Neural-network predictions for known or invented materials.

When a neutral O vacancy in ZnTa2O6 (space group P321) is calculated with ML-r2SCAN, the vacancy-induced Δμ_tot is 0.00 μB. When rhombohedral Cu7K (space group #166) is calculated with ML-r2SCAN, the crystallographic density D_x is 6.1 g/cm3. When Sr2TeS5 (space group P21212) is calculated with ML-r²SCAN+SOC, the spin-splitting energy ΔE (CB) is 10 meV. When orthorhombic GaPt2Y2 (space group #71) is calculated with ML-r2SCAN, the average speed of sound is 2.2 km/s. We ran ML-r2SCAN on orthorhombic Rh8Ni8Cd5Mn2 (space group #71) and found that its −ε′/ε″ (633 nm) is 0.4. When C6H4O2NCl (space group R-3) is calculated with ML-r2SCAN, the phonon band center is 977 cm-1. When CaY2SnGe (space group P4/mmm) is calculated with ML-r2SCAN, the Debye characteristic temperature is 314 K. When tetragonal AlAu2Cu5 (space group #139) is calculated with ML-r2SCAN, the hyperbolic spectral bandwidth Δ(ħω) is 0.00 eV. When orthorhombic Al2Sn2SrSi (space group #65) is calculated with ML-PBEsol, the Young's modulus is 64 GPa. When Ta3ORu (space group Cmcm) is calculated with ML-r2SCAN, the CIE 1976 lightness is 80. We ran ML-r²SCAN+rVV10 on monoclinic Tl2HoDySb4 (space group #6) and found that its gravimetric heat capacity at constant volume (298 K) is 0.16 J/(g K). We ran ML-r2SCAN on cubic InNb3C (space group #221) and found that its optical dielectric constant (real part, 633 nm) is 11.